Machine-learning estimates, not calculations

Within ML-predicted HSE06, Si at a B site paired with a Ta atom occupying a B site in c-BN (remark: shallow levels aren't counted) is found to have a position of the +1/0 level above the VBM of 4.51 eV.

Interstitial La atoms in charge state +3 in bixbyite Sc2O3 was studied in ML-estimated r2SCAN, where its migration energy equals 2.37 eV.

Within ML-r2SCAN, Y migration by the interstitial mechanism in SnO2 (P42/mnm) (rutile, charge +3) is found to have a migration barrier of 0.83 eV.

A complex of a copper atom occupying a hafnium site and a vacancy on the oxygen site in monoclinic HfO2 was studied in estimated HSE06 (remark: shallow levels aren't counted), where its E_C − ε(+2/+1) equals 5.24 eV.

C on interstitial sites carrying total charge +2 in GaAs (F-43m) (zinc-blende) was studied in surrogate HSE06, where its migration barrier equals 1.07 eV.

A nearest-neighbor pair of molybdenum at a tungsten site and lithium at a tungsten site in 2H-WSe2 was studied in ML-predicted HSE06 (remark: shallow levels aren't counted), where its transition level above valence band (0/-1) equals 0.37 eV.

The O_C-Re_C complex in 4H-SiC was studied in ML-estimated HSE06 (remark: shallow levels aren't counted), where its transition level above valence band (0/-1) equals 2.93 eV.

Within ML-predicted HSE06, a single O interstitial paired with one Re atom in place of a host La atom at nearest-neighbour distance in A-La2O3 (remark: shallow levels aren't counted) is found to have a 0/-1 level below the conduction band minimum of 1.85 eV.

Within surrogate HSE06, the F_P-V_P pair in zinc-blende InP (remark: shallow levels aren't counted) is found to have a ε(+3/+2) − E_V of 0.47 eV.

Within ML-estimated HSE06, a complex of B replacing a Zr atom and a Si_Zr substitution in monoclinic ZrO2 is found to have a charge-neutral pair binding energy of 0.91 eV.

A single Pd atom replacing Si and interstitial C on neighbouring sites in silicon was studied in estimated HSE06, where its pair binding energy (Pd_Si(-1) + C_i(0) → Pd_Si–C_i(-1)) equals 1.71 eV.

Within estimated HSE06, substitutional Al on the Hf site and one Cu atom in an interstitial position on neighbouring sites in HfZrO4 (Pc) (an ordered alloy) is found to have a fixed-charge binding energy for Al_Hf(-1) + Cu_i(+1) → Al_Hf–Cu_i(0) of 0.9 eV.

Within ML-estimated r2SCAN, substitutional Hf on the Ir sublattice diffusing with a Ir vacancy in Ir (fcc) is found to have a migration barrier of 2.5 eV.

Interstitial Ru diffusion in GaP (F-43m) (zinc-blende, charge 0) was studied in estimated r2SCAN, where its migration enthalpy equals 0.96 eV.

Interstitial vanadium (V, which isn't a vacancy) next to interstitial vanadium (V, which isn't a vacancy) in alpha-quartz GeO2 (P3121) was studied in ML-estimated HSE06, where its binding energy (positive if they attract) (vanadium_i(+1) + vanadium_i(+2) → vanadium_i–vanadium_i(+3)) equals -0.76 eV.

The Sc_Ti-Ni_i pair in anatase TiO2 was studied in ML-estimated HSE06 (remark: shallow levels aren't counted), where its CBM-referenced depth of ε(+2/+1) equals 2.97 eV.

Within ML-estimated HSE06, Be at a site normally held by Zn adjacent to the V_O defect in wurtzite ZnO (P63mc) is found to have an energy gain upon Be_Zn(0) + v_O(0) → Be_Zn–v_O(0) of -0.2 eV.

A nearest-neighbor pair of a bismuth atom occupying a carbon site and boron replacing a carbon atom in cubic diamond (C) was studied in ML-HSE06 (remark: shallow levels aren't counted), where its +1/0 level relative to the VBM equals 0.89 eV.

The nearest-neighbour pair of Sc at a site normally held by Si and the Ge_Si substitutional defect in Si2N2O (Cmc21) was studied in surrogate HSE06, where its stabilization energy of the pair in Ge_Si(-2) + Sc_Si(-1) → Ge_Si–Sc_Si(-3) equals -0.87 eV.

Within ML-HSE06, tantalum hopping via vacancies in CaF2 (Fm-3m) (fluorite-type, on Ca's site, paired with a vacancy of Ca, charge +1) is found to have a kinetic barrier to long-range diffusion of 2.99 eV.

Within estimated HSE06, a complex of Ba on the La site and La at an O site in rhombohedral LaAlO3 (R-3c) (remark: shallow levels aren't counted) is found to have a +2/0 thermodynamic level below the CBM of 2 eV.

Within ML-HSE06, an extra, interstitial hydrogen atom beside lithium in place of one indium atom in crystalline InGaZnO4, with Ga and Zn ordered in rows is found to have a binding energy for E_F pinned at mid-gap of 1.55 eV.

Within ML-estimated HSE06, bromine at a germanium site next to antimony on the germanium site in Ge-I (remark: shallow levels aren't counted) is found to have an energy of the +1/0 transition below the conduction band bottom of 0.18 eV.

Interstitial Te atoms, q = 0 in ZrSiO4 (zircon-type) was studied in ML-r2SCAN, where its activation energy for migration equals 0.25 eV.